Approximate values: calculated results with some random noise added.

The predicted work of separation (WoS) for Cu(111) on top of Cu2O(111) (remark: this method failed a lab check: a work of adhesion's change between two substrates), using approximate r²SCAN+rVV10, is about 1.63 J/m^2.
The approximate r²SCAN+rVV10 functional places the work of interfacial separation for P2_1/c SrNb2O6(010) covered by P2_1/m HfSe3(001) at 0.26 J/m^2.
The approximate r²SCAN+rVV10 value of the work of separation (WoS) for Cr(110) on top of polar orthorhombic hafnia-structured HfO2(100) (remark: this method failed a lab check: a work of adhesion's change between two substrates) is 2.53 J/m^2.
If approximate r²SCAN+rVV10 is used for NiAl(110) on top of β-gallia-structured Al2O3(100) (remark: this method failed a lab check: a work of adhesion's change between two substrates), the resulting work of separation (WoS) is 0.48 J/m^2.
The short answer is that the approximate r²SCAN+rVV10 work of interfacial separation for Fm-3m CdO(100) covered by Im-3m Li(100) (remark: this method failed a lab check: work of separation) is about 1.68 J/m^2.
In the case of P4_2/nmc ZrO2(100) covered by F-43m ZnTe(110), the work of interfacial separation from approximate r²SCAN+rVV10 is 0.0 J/m^2.
With approximate r²SCAN+rVV10, the work of interfacial separation for I-42m Cu2CdSnTe4(101) covered by P-43m Cu3TaS4(110) is 1.21 J/m^2.
This section concerns I-43d Th3Sb4(110) covered by Pa-3 PdSb2(110) (remark: this method failed a lab check: work of separation), whose work of interfacial separation in approximate r²SCAN+rVV10 is 2.18 J/m^2.
System: Hf(0001) on top of NaCl(110) (remark: this method failed a lab check: a work of adhesion's change between two substrates); functional: approximate r²SCAN+rVV10; work of separation (WoS): 0.53 J/m^2.
System: R-3m Bi(0001) on Pm-3m NdZn(111); functional: approximate r²SCAN+rVV10; work of interfacial separation: 1.9 J/m^2.
For the work of separation (WoS) of Ba(110) on top of Hf-terminated HfB2(0001), approximate r²SCAN+rVV10 yields 1.7 J/m^2.
Approximate r²SCAN+rVV10 predicts the work of interfacial separation for I4/mmm TaNi2(001) on P4/nmm ThOTe(001) (remark: this method failed a lab check: work of separation) to be 1.5 J/m^2.
This section concerns P4/mmm PdHg(110) on Fm-3m HfN(100), whose work of interfacial separation in approximate r²SCAN+rVV10 is 1.9 J/m^2.
When Fd-3m ZnAl2S4(111) on P-3m1 MgI2(0001) is treated with approximate r²SCAN+rVV10, the work of interfacial separation is about 0.40 J/m^2.
